a-ZrO₂ with a crystalline Os₃Ru overlayer, with 7 O/nm² at the interface
functional: ML-r2SCAN meta-GGA
remark: a learned potential made the glass; this method failed a lab check
effective work function: 5.48 eV

MgGaAlO₄ [P4₁22], Gaᵢ
functional: an ML model of the study of a defect (r2SCAN, against HSE06's band edges)
remark: further charges may be stable
defect's formation energy in mid-gap, under the growth that favours it: 3.44 eV

LaY₂GaO₆ [P2₁]
functional: ML-r2SCAN+rVV10
electron effective mass: 0.67 electron masses

ThCl₄ [I4₁/amd], La_Th
functional: ML-r2SCAN+rVV10 with HSE06 band edges
remark: further charges may be stable
transition level above valence band (0/-1): 1.07 eV

P₂Te₃ [R-3m], neutral V_Te, Te-rich limit
functional: ML-r2SCAN+rVV10
formation energy: 0.64 eV

TaTi₆Nb₆In₁₀Mo [Cm]
functional: ML-r2SCAN meta-GGA
formation energy: -0.16 eV per atom

amorphous As46Ge12Te42
functional: ML-r2SCAN with HSE06's shift
remark: a learned potential made the glass; this method failed a lab check
predicted Tauc gap: 0.71 eV

LaH₂/Si(111) Schottky contact
functional: ML-r2SCAN meta-GGA
interface energy: -0.01 J/m²

Sr₃Ac₄Te₈ [I4/mmm]
functional: ML-r2SCAN+rVV10
predicted band gap: 0.00 eV

Na3In2GaTe6 [I-42d]
functional: ML-r2SCAN+rVV10
formation energy: -0.71 eV per atom

CrHfTiO₇ [P-3]
functional: ML-r2SCAN meta-GGA
static dielectric constant: 23.6

TlCr₃V₂S₈ [Cm], (111)-oriented surface, from the bulk band edges
functional: ML-r2SCAN+rVV10
ionization energy: 5.07 eV

Sr₃Pt₂Al₄ [C2/m]
functional: ML-r2SCAN meta-GGA
plasma frequency: 3.41 eV

Re in Ta at 750 K
functional: ML-r2SCAN meta-GGA
free energy of segregation to grain boundaries: -0.14 eV

ScCuS₂ [Pnma]
functional: ML-r2SCAN meta-GGA
electron effective mass: 1.09 electron masses

Y₄Rh₃In [P4/mmm], (112)-oriented surface
functional: ML-RPBE
adsorption energy of H by RPBE: -0.66 eV

La₄BiGeS₂ [P2/m]
functional: ML-r2SCAN+rVV10
plasma frequency: 2.98 eV

a-BO₁.₀₉N₀.₂₇ gate dielectric on 1L-WS₂
functional: ML-r2SCAN with hybrid band edges
remark: a learned potential made the glass; this method failed a lab check
electron barrier: 2.97 eV

a-Al₂O₃ with a crystalline WZrC₂ overlayer
functional: ML-r2SCAN meta-GGA
remark: a learned potential made the glass
unrelaxed work of separation: 1.44 J/m²

ScCu₂Ga/6H-SiC(000-1) Schottky contact
functional: ML-r2SCAN with HSE06 band edges
remark: this method failed a lab check
electron barrier: 0.90 eV

1L-Sb₂Te₃ on a Mg(10-10) electrode
functional: ML-r2SCAN+rVV10 with HSE06 band edges
remark: this method failed a lab check
electron barrier: -0.43 eV

Ta(110)–YSi(010) (CrB type) interface
functional: ML-r2SCAN+rVV10
remark: this method failed a lab check
work of separation: 2.72 J/m²

TiN(001)–GaPO₄(01−12) (berlinite type) interface
functional: ML-r2SCAN+rVV10 with HSE06 band edges
electron barrier: 1.82 eV

SrSc₂TiS₆ [P-31m], (10-10)-oriented surface
functional: ML-r2SCAN+rVV10
ionization energy: 6.04 eV

CoW₂Al₃ [R-3m]
functional: ML-r2SCAN meta-GGA
bulk modulus: 211 GPa

Rb₂LiBO₃ [C2]
functional: ML-HSE06 hybrid DFT
predicted band gap: 5.13 eV

CoI2O8 [Ama2]
functional: ML-r2SCAN+U
shear modulus: 24.4 GPa

KNaYPaO₅ [P4/nmm], Ti_Pa
functional: ML-r2SCAN with HSE06 band edges
remark: further charges may be stable
transition level above valence band (+1/0): 0.96 eV

CrRhGa₂ [Fm-3m]
functional: ML-r2SCAN meta-GGA
shear modulus: 52 GPa

BMn2O5 [Pbam]
functional: ML-HSE06 hybrid DFT
predicted band gap: 2.45 eV

In0.3125Ga0.6875N/AlN on AlN(0001)
functional: ML-HSE06 + SOC
remark: this method failed a lab check
hole barrier from the first layer into the second: 1.22 eV

IrTe₂/ZnTe(001) Schottky contact
functional: ML-r2SCAN meta-GGA
interface energy: 0.80 J/m²